{"compound": "Sc(0001) on LaScO3(100) (orthorhombic perovskite structure)", "method": "ML-r²SCAN+rVV10 with HSE06 band edges", "electron Schottky barrier [eV]": 1.14}
{"compound": "Cu(111) on Ga2O3(010) (β-gallia structure)", "method": "ML-r²SCAN+rVV10 with HSE06 band edges", "electron Schottky barrier [eV]": 1.35}
{"compound": "Re(0001) coating on SiO₂(0001) (quartz structure)", "method": "ML-r²SCAN+rVV10 with HSE06 band edges", "electron Schottky barrier [eV]": 2.69}
{"compound": "Ag(001) on Y2O3(110) (bixbyite structure)", "method": "ML-r²SCAN+rVV10 with HSE06 band edges", "electron Schottky barrier [eV]": 2.64}
{"compound": "Bi(0001) coating on MgAl₂O₄(001) (spinel type)", "method": "ML-r²SCAN+rVV10 with HSE06 band edges", "electron Schottky barrier [eV]": 3.47}
{"compound": "In(101) coating on KCl(001) (rock salt type)", "method": "ML-r²SCAN+rVV10 with HSE06 band edges", "electron Schottky barrier [eV]": 2.68}
{"compound": "Pd(001) coating on Li₃PO₄(110) (lithiophosphate type)", "method": "ML-r²SCAN+rVV10 with HSE06 band edges", "electron Schottky barrier [eV]": 5.02}
{"compound": "Pd(111) coating on SnO(001) (litharge type)", "method": "ML-r²SCAN+rVV10 with HSE06 band edges", "electron Schottky barrier [eV]": -0.07}
{"compound": "Rh(001) coating on K-terminated KMgF₃(001) (cubic perovskite type)", "method": "ML-r²SCAN+rVV10 with HSE06 band edges", "electron Schottky barrier [eV]": 5.71}
{"compound": "Ni(001) coating on LiTaO₃(101̄0) (lithium niobate type)", "method": "ML-r²SCAN+rVV10 with HSE06 band edges", "electron Schottky barrier [eV]": 1.47}
{"compound": "Bi(0001) on NaTaO3(010) (orthorhombic perovskite structure)", "method": "ML-r²SCAN+rVV10 with HSE06 band edges", "electron Schottky barrier [eV]": 1.12}
{"compound": "Sb(0001) coating on Li₂CO₃(001) (zabuyelite type)", "method": "ML-r²SCAN+rVV10 with HSE06 band edges", "electron Schottky barrier [eV]": 4.08}
{"compound": "In(101) coating on Na₂O(110) (antifluorite type)", "method": "ML-r²SCAN+rVV10 with HSE06 band edges", "electron Schottky barrier [eV]": 0.44}
{"compound": "Pd(111) coating on GeO₂(110) (rutile structure)", "method": "ML-r²SCAN+rVV10 with HSE06 band edges", "electron Schottky barrier [eV]": 0.92}
{"compound": "Al(001) coating on YF₃(010) (β-YF3 type)", "method": "ML-r²SCAN+rVV10 with HSE06 band edges", "electron Schottky barrier [eV]": 3.25}
{"compound": "Bi(0001) coating on ZnAl₂O₄(001) (spinel type)", "method": "ML-r²SCAN+rVV10 with HSE06 band edges", "electron Schottky barrier [eV]": 2.68}
{"compound": "Zr(0001) on LaScO3(001) (orthorhombic perovskite structure)", "method": "ML-r²SCAN+rVV10 with HSE06 band edges", "electron Schottky barrier [eV]": 1.30}
{"compound": "NiAl(110) coating on Sr-terminated SrHfO₃(101) (orthorhombic perovskite type)", "method": "ML-r²SCAN+rVV10 with HSE06 band edges", "electron Schottky barrier [eV]": 1.92}
{"compound": "Ta(110) coating on Y₂Si₂O₇(110) (thortveitite type)", "method": "ML-r²SCAN+rVV10 with HSE06 band edges", "electron Schottky barrier [eV]": 1.84}
{"compound": "CoAl(110) on LaGaO3(120) (orthorhombic perovskite structure)", "method": "ML-r²SCAN+rVV10 with HSE06 band edges", "electron Schottky barrier [eV]": 2.23}
{"compound": "La(111) coating on Sr-terminated SrHfO₃(010) (orthorhombic perovskite type)", "method": "ML-r²SCAN+rVV10 with HSE06 band edges", "electron Schottky barrier [eV]": 1.15}
{"compound": "Li(110) coating on Al₂O₃(011̄2) (corundum structure)", "method": "ML-r²SCAN+rVV10 with HSE06 band edges", "electron Schottky barrier [eV]": 2.82}
{"compound": "Sc(0001) on LiF(001) (rock salt structure)", "method": "ML-r²SCAN+rVV10 with HSE06 band edges", "electron Schottky barrier [eV]": 4.19}
{"compound": "RuAl(110) coating on Zr-terminated CaZrO₃(010) (orthorhombic perovskite type)", "method": "ML-r²SCAN+rVV10 with HSE06 band edges", "electron Schottky barrier [eV]": 2.28}
{"compound": "Sn(100) coating on InTaO₄(1̄11) (wolframite type)", "method": "ML-r²SCAN+rVV10 with HSE06 band edges", "electron Schottky barrier [eV]": 1.86}
{"compound": "Zn(0001) on BaF2(110) (fluorite structure)", "method": "ML-r²SCAN+rVV10 with HSE06 band edges", "electron Schottky barrier [eV]": 3.46}
{"compound": "Ru(0001) coating on PbF₂(111) (fluorite type)", "method": "ML-r²SCAN+rVV10 with HSE06 band edges", "electron Schottky barrier [eV]": 2.38}
{"compound": "Bi(0001) coating on BaO(001) (rock salt type)", "method": "ML-r²SCAN+rVV10 with HSE06 band edges", "electron Schottky barrier [eV]": 1.91}
{"compound": "Rh(001) on CaZrO3(001) (orthorhombic perovskite structure)", "method": "ML-r²SCAN+rVV10 with HSE06 band edges", "electron Schottky barrier [eV]": 2.27}
{"compound": "Bi(0001) coating on K-terminated KMgF₃(001) (cubic perovskite type)", "method": "ML-r²SCAN+rVV10 with HSE06 band edges", "electron Schottky barrier [eV]": 5.53}
{"compound": "Ni(001) on PbF2(110) (fluorite structure)", "method": "ML-r²SCAN+rVV10 with HSE06 band edges", "electron Schottky barrier [eV]": 2.39}
{"compound": "Cd(0001) coating on LiTaO₃(112̄0) (lithium niobate type)", "method": "ML-r²SCAN+rVV10 with HSE06 band edges", "electron Schottky barrier [eV]": 0.77}